Estimates, from a fitted model

ML-estimated band gap [eV]:
Zn2RuBa3O9 1.26
SrLa2ZnO5 4.75
CeYS3 1.37
SmTl3Te6 0.42
TaNb3Cs2O11 3.52
Mn2Cd0.97Cu0.03I4 3.06
Zn0.95Mg0.05Se 2.74
CuK2ICl3 1.61
LiSr2O6Cl 4.86
NdFe0.05Cr0.95O4 (I4_1/amd, #141) 1.35
As0.2V1.8Zn3TePb3O14 2.82
NdO2 4.39
InCa2AsSe5 1.96
Cd0.99Ga0.01Se 1.77
Ru0.3Fe0.7Sb2 0.04
In1.22Ga0.78HgS4 2.52
SnAg8Te6 0.51
Ga4P2O9 4.90
Al0.33As0.9Ga0.67Sb0.1 1.58
Sr2Mg(BS3)2 3.59
B0.8Ge0.2AsS4 2.46
La3PS5Cl2 3.23
Zr6Na2O13 5.17
Ag2SO2 2.36